Machine-learning estimates

With ML-r2SCAN+U, we obtain for TaTi₃FeO₁₀ (space group P4₂nm) an electron effective mass m* of 5.5 m₀.
With ML-r2SCAN+rVV10, we obtain for C₁₆H₁₀N₂OSi (space group P-1) an electron effective mass m* of 5.4 m₀.
With ML-DFT (r2SCAN), we obtain for Ba2NaSc5Se5O5 (space group P64) an electron effective mass m* of 1.54 m₀.
Calculations on AgMnP₂O₈ (space group C2/m) with ML-DFT (r2SCAN) yield an electron effective mass m* of 1.49 m₀.